Machine-learning estimates (not first-principles results).

[ML-HSE06+SOC] In0.5Al0.4375Ga0.0625As/Al0.5Ga0.5As0.25Sb0.75 heterojunction, (001) orientation, at the in-plane lattice constant of InP (remark: this method failed a lab check): ΔE_v (In0.5Al0.4375Ga0.0625As relative to Al0.5Ga0.5As0.25Sb0.75) = -0.71 eV
[ML-HSE06] Rb2LiF3 [#71]: predicted bandgap energy = 8.04 eV
[ML-r2SCAN] amorphous SiBON (35.1 at.% Si, 3.5 at.% B, 33.8 at.% O and 27.7 at.% N) (remark: a learned potential made the glass): ε(0) = 5.63
[ML-r2SCAN+rVV10] Co5H3ClN2S [P21/c]: E_form = -0.15 eV atom⁻¹
[ML-r2SCAN+rVV10] KLiHfTe3 [#11]: incompressibility = 25.2 GPa
[ML-r2SCAN] Mg2MnRh9 [#123]: predicted bandgap energy = 0.00 eV
[ML-HSE06] Ca2In4Ge3 [Cmce]: predicted bandgap energy = 0.00 eV
[ML-r2SCAN] Nb2RhAu2 [#71]: modulus of rigidity = 59 GPa
[ML-HSE06] K2CuS8O26 (-111) [#2], from the bulk band edges: ionization energy = 9.70 eV
[ML-r2SCAN] LiZr2N3 [P63/mmc], (0001) surface: E_surf = 0.89 J/m²
[ML-r2SCAN+rVV10 with HSE06 band edges] I4/mcm Ta2Ni (110) deposited on F-43m InAs (110), fit 2 (remark: this method failed a lab check): n-type SBH = -0.27 eV
[ML-r2SCAN] Y8Zr6TaIrC16 [#115]: E_form = -0.59 eV atom⁻¹
[ML-r2SCAN+rVV10] amorphous niobium gallium oxide (Ga/(Nb+Ga) = 0.34) (remark: a learned potential made the glass): energy of formation ΔE_f = -2.59 eV atom⁻¹
[ML-HSE06] ordered Mg0.75Zn0.25O [#2]: predicted bandgap energy = 4.90 eV
[ML-r2SCAN] La2Cu5Ge3 [P4mm]: predicted bandgap energy = 0.00 eV
[ML-r2SCAN with HSE06 band edges] MgSiN2 [#33], C-on-N substitution (remark: further charges may be stable): (+1/0) thermodynamic transition level above the valence band edge = 0.87 eV
[an ML model of a dielectric-dependent hybrid+SOC] AgNbO3/PbTiO3 heterojunction, (001) orientation, at the in-plane lattice constant of PrScO3 (remark: this method failed a lab check): ΔE_v (AgNbO3 relative to PbTiO3) = -0.27 eV
[ML-r2SCAN+rVV10, quasi-harmonic to first order] Rb2MgS3 [#2]: α_V/3 at 300 K (r2SCAN) = 26.4 ×10⁻⁶ K⁻¹
[ML-r2SCAN] La4BTe3 [#65]: incompressibility = 55 GPa
[ML-r2SCAN] ScReNi2W3 (110) [#71]: electron work function = 4.34 eV
[ML-r2SCAN] ZrIr2Sn [P4/mmm]: Drude plasma frequency = 5.31 eV
[ML-RPBE] Fe3GeSb (01-15) [#166]: H adsorption energy (RPBE) = -0.48 eV
[ML-r2SCAN] LaSbS3 [#14]: modulus of rigidity = 16.1 GPa
[ML-r2SCAN+rVV10] P6/mmm BaAg5 (10-10)/I-42m Cu2ZnSiTe4 (001) (remark: this method failed a lab check): work of separation = 1.13 J/m²
[ML-r2SCAN+rVV10] Fm-3m PbSe (110)/P4_2/mnm GeO2 (100) (remark: this method failed a lab check): work of separation = 0.39 J/m²
[ML-r2SCAN+rVV10] Im-3m Mo (111)/Pa-3 PdSb2 (111) (remark: this method failed a lab check): work of separation = 3.54 J/m²
[ML-r2SCAN+rVV10] amorphous titanium boron phosphorus oxide (B/(Ti+B+P) = 0.34, P/(Ti+B+P) = 0.28) (remark: a learned potential made the glass): mass density ρ_m = 2.77 g/cm³
[ML-RPBE] Ga3CO8 (100) [#12]: CH3 adsorption energy using the revised PBE functional of Hammer, Hansen and Nørskov = 0.30 eV
[ML-r2SCAN] TiNiRhGa (211) [#216]: electron work function = 4.07 eV
[ML-HSE06] VWS8 [#1]: ε_∞ = 6.57
[ML-r2SCAN] Ra3Pd2S [#71]: E_form = -1.04 eV atom⁻¹
[ML-r2SCAN] UCoAl4 [P-62m], neutral U vacancy, U-rich: ΔE_f = 2.68 eV